Output of a DFT surrogate for materials that may not exist (not simulated directly).

a β-(AlxGa1−x)2O3 (x = 0.375)/β-(AlxGa1−x)2O3 (x = 0.625) heterostructure on a (010) β-Al0.5Ga1.5O3 substrate was studied in an ML model of a dielectric-dependent hybrid + SOC (remark: this method failed a lab check), where its valence band offset (first layer relative to the second layer) equals 0.08 eV. a β-AlInxFe1−xO3 (x = 0.25)/β-Ga2O3 heterostructure on a (001) β-AlIn0.25Ga0.75O3 substrate was studied in an ML model of a dielectric-dependent hybrid + SOC (remark: this method failed a lab check), where its valence band offset (first layer relative to the second layer) equals -0.03 eV. Within an ML model of a dielectric-dependent hybrid + SOC, Sr0.5Ca0.5Hf0.25Sn0.75O3/BaSn0.5Ge0.5O3 on Ba0.5Pb0.5SnO3(001) (remark: this method failed a lab check) is found to have a valence band offset (first layer relative to the second layer) of -0.52 eV. Within an ML model of a dielectric-dependent hybrid + SOC, a β-(InxGa1−x)2O3 (x = 0.25)/β-(AlxIn1−x)2O3 (x = 0.75) heterostructure on a (−201) β-Ga2O3 substrate (remark: this method failed a lab check) is found to have a valence band offset (first layer relative to the second layer) of 0.39 eV. Within an ML model of a dielectric-dependent hybrid + SOC, a calcium zirconate/lanthanum yttrium oxide heterostructure on a (001) BaGeO3 substrate (remark: this method failed a lab check) is found to have a valence band offset (first layer relative to the second layer) of -0.49 eV. a SrSnxTi1−xO3 (x = 0.25)/silver tantalate heterostructure on a (001) NdGaO3 substrate was studied in an ML model of a dielectric-dependent hybrid + SOC (remark: this method failed a lab check), where its valence band offset (first layer relative to the second layer) equals -0.74 eV. a NaxAg1−xTaO3 (x = 0.5)/BiGaxSc1−xO3 (x = 0.25) heterostructure on a (001) SrSnO3 substrate was studied in an ML model of a dielectric-dependent hybrid + SOC (remark: this method failed a lab check), where its valence band offset (first layer relative to the second layer) equals -0.37 eV. a SrSnxTi1−xO3 (x = 0.25)/yttrium scandate heterostructure on a (001) NdScO3 substrate was studied in an ML model of a dielectric-dependent hybrid + SOC (remark: this method failed a lab check), where its valence band offset (first layer relative to the second layer) equals 0.06 eV.